Approximate values from a learned model (not simulated directly).

With ML-r²SCAN+rVV10, we obtain for the (100) surface of Sr9Gd4Ge3S4O5 (space group Pnma) an ionization energy of 2.29 eV.
With ML-HSE06, we obtain for an As vacancy in GaBiAsSe2 (space group Cm, no. 8) (remark: further charges may be stable) a transition level above valence band (0/-1) of 0.45 eV.
Calculations on a Mn4Fe2Pd9Pt6(0001) slab (space group P3m1, no. 156) with ML-r2SCAN yield a surface energy of 1.34 J/m2.
With ML-r2SCAN, we obtain for ordered Cd0.75Hg0.25P (space group Pnnm, no. 58) an electronic permittivity by r2SCAN of 12.9.
With ML-r²SCAN+rVV10, we obtain for the Cu3Au(111)/single-layer WSSe (S side down) contact a unrelaxed work of separation of 0.72 J/m².
Calculations on a ThZn3(100) slab (space group Cmcm, no. 63) with an ML model of the study of adsorption in HSE06+D4 (starting from r²SCAN's structures) yield an adsorption energy of N by HSE06+D4 of -2.01 eV.
Calculations on a Zr4NbZn3(411) slab (space group I4/mcm, no. 140) with ML-RPBE yield an adsorption energy of N by RPBE of -2.67 eV.
With ML-r2SCAN, we obtain for the Sc3RuC4/AlGaN2(000-1) contact an interface energy of 0.05 J/m².
With ML-r²SCAN with HSE06 band edges, we obtain for a Ba substitutional on Ag in KAg3Te2 (space group C2/m, no. 12) (remark: further charges may be stable) a transition level above valence band (+1/0) of 0.92 eV.
With ML-r²SCAN+rVV10, we obtain for glassy Ta0.71Si0.24Hf0.05O2.355 (remark: a learned potential made the glass) a Young's modulus of 84 GPa.
Calculations on a crystalline Ru3Al/amorphous HfO2 gate stack, with 2 O/nm² at the interface with ML-r2SCAN (remark: a learned potential made the glass) yield a unrelaxed work of separation of 2.03 J/m².
With ML-r2SCAN, we obtain for Gd3Si5 on ZnS(110) an interface energy of -0.65 J/m².
With ML-r2SCAN, we obtain for the (001) surface of HfTa4C5 (space group I4/m) a work function of 3.42 eV.
With ML-r²SCAN+rVV10, we obtain for bilayer AlSe2Br2 (remark: this method failed a lab check) a work of separation of 0.198 J/m².
Calculations on GaN covered by amorphous Al0.8La0.2O1.29N0.14 with ML-r²SCAN with hybrid band edges (remark: a learned potential made the glass; this method failed a lab check) yield an electron barrier of 2.22 eV.
With ML-r2SCAN, we obtain for glassy Al0.45Ta0.28Si0.21Sr0.06O1.855 (remark: a learned potential made the glass) a formation energy of -3.04 eV/atom.
Calculations on a single Sb ↔ La site swap in La4Ir2Sb (space group Cmcm, no. 63) (charge: 0) with ML-r2SCAN yield an energy to exchange two nearby atoms of 3.48 eV.
Calculations on CaSbTe2F (space group P4/nmm, no. 129) with ML-r²SCAN+rVV10 yield a mean electron mass of 0.138 m_e.
Calculations on the ZrIr3/CdSe(10-10) contact with ML-r2SCAN yield an interface energy of 0.77 J/m².
Calculations on a Ge0.65625Si0.34375/Ge0.53125Si0.46875 heterostructure, strained to Si0.75Ge0.25 (001) with ML-HSE06+SOC (remark: this method failed a lab check) yield an electron barrier from the first layer into the second of -0.05 eV.
Calculations on Pr2(SeO4)3 (space group R-3c) with ML-r2SCAN (remark: without LO-TO splitting) yield a top optical phonon of 981 cm-1.
With ML-r²SCAN with hybrid band edges, we obtain for 4H-SiC covered by amorphous Dy0.7Si0.3O1.65 (remark: a learned potential made the glass; this method failed a lab check; 4f levels left out) an electron barrier of 1.00 eV.
Calculations on Sr3IrO6 (space group P2_1/c, no. 14) (at 300 K) with ML-r2SCAN yield an isotopically pure lattice thermal conductivity of 1.92 W/(m K).
With ML-r2SCAN, we obtain for a-SiO2/(Mg,W)O_x/a-HfO2 (Mg:W = 75:25 in the interlayer) (remark: a learned potential made the glass; this method failed a lab check; the HfO2 is largely crystalline) a threshold shift of -0.258 V.
Calculations on a ScGa3O6(110) slab (space group C2/m, no. 12) with ML-r2SCAN yield an ionization energy of 7.14 eV.
With ML-r²SCAN+rVV10, we obtain for Pd(110) [Fm-3m] deposited on Ca4Sb2O(001) [I4/mmm], fit 2 (remark: this method failed a lab check) a work of separation of 2.31 J/m².
Calculations on arsenic trisulfide (As2S3) (space group R-3m, no. 166) with ML-HSE06+D3 yield an estimated band gap of 1.07 eV.
With ML-r²SCANh, we obtain for Ba2CuWO6 (space group P-1, no. 2) an estimated band gap of 2.74 eV.
Calculations on the (112) surface of CaFe(NpO4)2 (space group C2/m) with ML-r²SCAN+U yield a surface energy of 0.62 J/m2.
With ML-HSE06, we obtain for platinum disulfide (PtS2) (space group Pa-3, no. 205) an electronic permittivity of 13.7.
With ML-r²SCAN+rVV10, we obtain for Al3P2 (space group Cmc2_1, no. 36) an energy of formation of -0.40 eV/atom.
Calculations on BaCaSbCl (space group P4/nmm) with ML-r²SCAN+rVV10 yield a hole mass of 1.44 m_e.